# Learned estimates of DFT results (not first-principles results)

| Crystal | Functional | Remark | n-type SBH [eV] |
|---|---|---|---|
| PdGa deposited on InAlAs2(110) | ML-r2SCAN with HSE06 band edges | this method failed a lab check | 0.63 |
| ZrGa deposited on InAlAs2(001) | ML-r2SCAN with HSE06 band edges | this method failed a lab check | 0.47 |
| Zr2Cu deposited on CdTe(001) | ML-r2SCAN with HSE06 band edges | this method failed a lab check | 0.28 |
| PdH deposited on diamond(001) | ML-r2SCAN with HSE06 band edges | this method failed a lab check | 4.40 |
| Au5Sn deposited on AlN(000-1) | ML-r2SCAN with HSE06 band edges | this method failed a lab check | 3.39 |
| TaNi2 deposited on 4H-SiC(000-1) | ML-r2SCAN with HSE06 band edges | this method failed a lab check | 1.35 |
| Pt2Sn3 deposited on c-BN(001) | ML-r2SCAN with HSE06 band edges | this method failed a lab check | 3.27 |
| YSn3 on InAlP2(001) | ML-r2SCAN with HSE06 band edges | this method failed a lab check | 0.89 |
| Pt3Zn on GaAs(001) | ML-r2SCAN with HSE06 band edges | this method failed a lab check | 0.69 |
| Ca2N deposited on ZnO(10-10) | ML-r2SCAN with HSE06 band edges | this method failed a lab check | -0.12 |
| C49-TiSi2 deposited on ZnO(000-1) | ML-r2SCAN with HSE06 band edges | this method failed a lab check | 0.31 |
| CoSi2 deposited on ZnO(10-10) | ML-r2SCAN with HSE06 band edges | this method failed a lab check | -0.15 |